Surrogate-model predictions

## zinc-blende GaAs, 1NN complex of C on the Ga sublattice with Y occupying one Ga site
surrogate HSE06 results
remark: shallow levels aren't counted
+1/0 level, VBM-referenced: 1.22 eV

## bixbyite In2O3, nearest-neighbor pair of Mo substituting for In and La substituting for In
surrogate HSE06 results
complex binding energy with E_F at the conduction band's bottom: 0.15 eV